Machine-learning estimates, not calculations

1. rhodium (100)/ruthenium diarsenide (101) interface: ML-r2SCAN+rVV10 (remark: this method failed a lab check: work of separation) work of separation W_sep 3.69 J m⁻²
2. Ti2AlN (0001)/ruthenium diphosphide (010) interface: ML-r2SCAN+rVV10 (remark: this method failed a lab check: work of separation) work of separation W_sep 5.33 J m⁻²
3. yttrium dihydride (110)/nickel antimonide (10-11) interface: ML-r2SCAN+rVV10 work of separation W_sep 2.32 J m⁻²
4. molybdenum (100)/Ir4Si5 (10-1) interface: ML-r2SCAN+rVV10 work of separation W_sep 4.15 J m⁻²
5. platinum (100)/zirconium pentatelluride (010) interface: ML-r2SCAN+rVV10 work of separation W_sep 1.77 J m⁻²
6. hafnium digermanide (021)/manganese bismuth (10-10) interface: ML-r2SCAN+rVV10 work of separation W_sep 1.23 J m⁻²
7. YAg (100)/Ta3Al2C (100) interface: ML-r2SCAN+rVV10 work of separation W_sep 3.59 J m⁻²
8. TiGa3 (001)/Ir4Si5 (001) interface: ML-r2SCAN+rVV10 work of separation W_sep 3.52 J m⁻²